Estimates, from a fitted model

Columns: ML-estimated bandgap [eV]; ML-estimated linear thermal expansion coefficient [10⁻⁶ K⁻¹]; ML-estimated enthalpy of formation ΔH_f [eV per atom]; ML-estimated shear modulus μ [GPa]; ML-estimated highest optical phonon frequency [cm^-1]
Mo2ZnV2GdO12: 1.9 6.1 -2.4 39.5 948
Lu0.37Tb0.63VO4: 3.6 4.6 -3.2 52 899
BiTlSeO: 0.60 18.7 -0.74 20.0 378
W0.9Te0.1O3: 2.8 6.5 -2.1 77 1039
AgFe0.85Ca0.15HgSnS4: 1.3 8.8 -0.46 16.8 347
AlAs0.7Sb0.3: 1.8 4.4 -0.48 38.9 372
KTe2Sb: 0.50 25.5 -0.56 13.2 161
Cd4As3: 0.25 13.2 -0.11 20.3 221
AsCu3Pt4O12 [Im-3]: 0.9 7.1 -0.80 60 702
Ir4Mo6Sn7S14: 0.9 8.8 -0.63 40.1 413
Li1.8Na0.2TeWO6: 4.0 19.3 -2.0 29.2 953
OsCdSe3: 0.32 9.0 -0.37 29.5 245
Fe2Ta2SrO9: 2.3 7.0 -2.7 70 877
KCu0.5Ca0.5F3: 3.9 16.7 -3.1 28.3 536
Ga0.75In0.25Te: 0.9 17.4 -0.45 15.9 249
FeCl0.02I2.98O9: 2.1 17.7 -0.56 23.9 851